Values estimated by a neural network for materials that may not exist (not simulated directly).

ML-r²SCAN run on La2Y2MgAlAg3 (No. 62) finished: plasma energy = 2.15 eV